Surrogate-model predictions for possibly hypothetical materials (not first-principles results):

According to ML-DFT-r2SCAN, Sr₃Ca₂Si₂N₆ (C2/c) (remark: without LO-TO splitting) has a highest zone-center phonon of 880 cm⁻¹.
At the ML-DFT-r2SCAN level, UPtGe (Pnma) (remark: without LO-TO splitting) shows a highest zone-center phonon of 204 cm⁻¹.
At the ML-DFT-r2SCAN level, Ho₂InGa₃SO₈ (R3̄) (remark: without LO-TO splitting) shows a highest zone-center phonon of 722 cm⁻¹.
According to ML-DFT-r2SCAN, Pd3Sc2 (Cmcm) (remark: without LO-TO splitting) has a highest zone-center phonon of 241 cm⁻¹.
According to ML-DFT-r2SCAN, KGd2FeO5 (P-1) (remark: without LO-TO splitting) has a highest zone-center phonon of 690 cm⁻¹.
According to ML-r2SCAN+rVV10, CsCeO₂ (Cm) (remark: without LO-TO splitting) has a highest zone-center phonon of 437 cm⁻¹.
At the ML-DFT-r2SCAN level, Ce₃WC (Pm3̄m) (remark: without LO-TO splitting) shows a highest zone-center phonon of 332 cm⁻¹.
According to ML-DFT-r2SCAN, Mg₄HfN₄ (C2/m) (remark: without LO-TO splitting) has a highest zone-center phonon of 715 cm⁻¹.
At the ML-DFT-r2SCAN level, Cs₃Au₃O (P2₁3) (remark: without LO-TO splitting) shows a highest zone-center phonon of 480 cm⁻¹.
At the ML-r2SCAN+rVV10 level, BPS₃ (P2₁) (remark: without LO-TO splitting) shows a highest zone-center phonon of 883 cm⁻¹.
According to ML-DFT-r2SCAN, Na₂H₃IO₆ (R3) (remark: without LO-TO splitting) has a highest zone-center phonon of 3230 cm⁻¹.
At the ML-DFT-r2SCAN level, SrYAlS4 (P21/m) (remark: without LO-TO splitting) shows a highest zone-center phonon of 487 cm⁻¹.
At the ML-r2SCAN+U level, CoIn₂GeO₆ (R3) (remark: without LO-TO splitting) shows a highest zone-center phonon of 663 cm⁻¹.
At the ML-DFT-r2SCAN level, Ca₃SiO₅ (tricalcium silicate) (I4/mcm) (remark: without LO-TO splitting) shows a highest zone-center phonon of 976 cm⁻¹.
At the ML-r2SCAN+U level, Li₃₂Co₇NiO₃₂ (Pmc2₁) (remark: without LO-TO splitting) shows a highest zone-center phonon of 793 cm⁻¹.
At the ML-DFT-r2SCAN level, Ag₄Zn₃Al (Cccm) (remark: without LO-TO splitting) shows a highest zone-center phonon of 251 cm⁻¹.
According to ML-r2SCAN+rVV10, SiAs₂O₅ (Cmc2₁) (remark: without LO-TO splitting) has a highest zone-center phonon of 1096 cm⁻¹.
At the ML-DFT-r2SCAN level, NiSi3P4 (Cm) (remark: without LO-TO splitting) shows a highest zone-center phonon of 522 cm⁻¹.
At the ML-DFT-r2SCAN level, SrAlON (Pca2₁) (remark: without LO-TO splitting) shows a highest zone-center phonon of 818 cm⁻¹.
According to ML-DFT-r2SCAN, Lu₁₂CoTa₃O₂₈ (P1) (remark: without LO-TO splitting) has a highest zone-center phonon of 790 cm⁻¹.
According to ML-DFT-r2SCAN, Mo₃Ge (Pm3̄n) (remark: without LO-TO splitting) has a highest zone-center phonon of 268 cm⁻¹.
At the ML-PBE0 level, RbSc₂NbO₆ (R3̄) (remark: without LO-TO splitting) shows a highest zone-center phonon of 740 cm⁻¹.
At the ML-r2SCAN+rVV10 level, C₇H₃Cl₂NO (P1̄) (remark: without LO-TO splitting) shows a highest zone-center phonon of 3013 cm⁻¹.
At the ML-r2SCANh level, Li₄MnRhO₆ (C2) (remark: without LO-TO splitting) shows a highest zone-center phonon of 648 cm⁻¹.
According to ML-DFT-r2SCAN, Ca₃Lu₂MoO₉ (P3̄m1) (remark: without LO-TO splitting) has a highest zone-center phonon of 829 cm⁻¹.
According to ML-r2SCAN+rVV10, Cu₃MnSe₄ (I4̄2m) (remark: without LO-TO splitting) has a highest zone-center phonon of 251 cm⁻¹.
At the ML-PBE0 level, Ca3Al2O6 (R3) (remark: without LO-TO splitting) shows a highest zone-center phonon of 890 cm⁻¹.
At the ML-HSEsol level, AuGeS2 (Ibam) (remark: without LO-TO splitting) shows a highest zone-center phonon of 418 cm⁻¹.
At the ML-r2SCANh level, Zn2SnSiP4 (I-4) (remark: without LO-TO splitting) shows a highest zone-center phonon of 471 cm⁻¹.
At the ML-r2SCAN+U level, AlPtSnO6 (P-31c) (remark: without LO-TO splitting) shows a highest zone-center phonon of 732 cm⁻¹.
At the ML-DFT-r2SCAN level, Ga₃O₃Se (R3̄) (remark: without LO-TO splitting) shows a highest zone-center phonon of 662 cm⁻¹.
At the ML-r2SCANh level, Cu₃SnP₇ (P2₁/m) (remark: without LO-TO splitting) shows a highest zone-center phonon of 496 cm⁻¹.